Output of a DFT surrogate for possibly hypothetical materials (not first-principles results)

Within ML-r²SCAN+rVV10, a bilayer of TiTeS (remark: this method failed a lab check) is found to have an interlayer separation energy of 0.32 J m⁻².

Within ML-r²SCAN+rVV10, AgBi2Se4 (Fd-3m) is found to have a shear modulus of 7 GPa.

Within ML-r²SCAN with HSE06 band edges, RuB2 on F-terminated diamond(111) (remark: this method failed a lab check) is found to have an n-type Schottky barrier of 1.0 eV.

Within ML-r2SCAN, the (010) facet of Cs4 Mn3 Te8 Zr9 (Imm2) is found to have a γ_surf of 0.2 J m⁻².

O12 Pr3 Ru4 Y1 (P4/mmm) was studied in ML-r²SCAN+U, where its plasma frequency equals 1.9 eV.

Ru on Te's site in Ag2SnTe2Se (Cmc21) was studied in ML-HSE06 (remark: further charges may be stable), where its acceptor level (0/1-) above E_v equals 0.3 eV.

ZnSiN2 (100) grown on Cu2ZnGeS4 (103) was studied in ML-r²SCAN+rVV10 (remark: this method failed a lab check), where its work of interfacial separation equals 1.2 J m⁻².

Within ML-r²SCAN with HSE06 band edges, an O monovacancy (V_O) in Ag1 In1 O4 Zn2 (I-42m) (growth conditions most conducive to defect formation) (remark: further charges may be stable) is found to have a formation energy with the Fermi level at midgap of 1.6 eV.

Within ML-r2SCAN, the ZrO2/CaRh interface (remark: a learned potential made the glass) is found to have an unrelaxed W_sep of 2.9 J m⁻².

Within ML-r2SCAN, the (100) surface of NaK7I8 (Fm-3m) is found to have a γ_surf of 0.1 J m⁻².

LaBO3 (lanthanum borate) (P-1) was studied in ML-r²SCAN+rVV10, where its B_0 equals 112 GPa.

Ag1 Ga1 Y6 (I4/mmm) was studied in ML-r2SCAN, where its B_0 equals 51 GPa.

the La0.5Bi0.5Ga0.5Y0.5O3/LaScO3 heterojunction on KTaO3(001) was studied in an ML model of a dielectric-dependent hybrid+SOC (remark: this method failed a lab check), where its CBO (second layer − the first layer) equals 1.5 eV.

Cr1 Si4 Ti1 (F222) was studied in ML-r2SCAN, where its shear modulus equals 133 GPa.

Within ML-r²SCAN+rVV10 with HSE06 band edges, the Sc2O3 (110)/TiN (001) interface is found to have an n-type Schottky barrier of 1.5 eV.

Within ML-r²SCAN+rVV10, Mg8 S5 Se5 Sr2 (R-3m) is found to have an isotope-pure κ_ph at room temperature, averaged over directions (BTE, r2SCAN) of 4 W/mK.

Cd1 Ge1 Se2 (Pmc2_1) was studied in ML-r²SCAN and r²SCAN+rVV10, where its ion-clamped dielectric constant equals 10.

Li2Mg5Mn6Zn7Sn (C2/m) was studied in ML-r2SCAN, where its shear modulus equals 39 GPa.

The (10-11) facet of O6 Pt2 Ti1 (P-31m) (from the bulk band edges) was studied in ML-HSE06, where its IP equals 7.5 eV.

H migration by the vacancy mechanism in Lu(OH)Se (C2/m) (charge: 1, path: the easiest) was studied in ML-HSE06 on a learned potential's paths, where its migration energy barrier equals 0.7 eV.

Within ML-r2SCAN, Ga3 Ir1 Ti2 (P6_3/mmc) is found to have a plasma frequency of 2.4 eV.

Within ML-r2SCAN, La3Al on amorphous ZrO2 with 2 O/nm² between them (remark: a learned potential made the glass; this method failed a lab check) is found to have an effective work function of the metal on the dielectric of 3.5 eV.

Within ML-r2SCAN, Er4 Na1 Sn4 (Pnma) is found to have a shear modulus of 34 GPa.

Within ML-r2SCAN, the YRh2/InGaP2 (001) metal-semiconductor junction is found to have an interfacial energy of -0.4 J m⁻².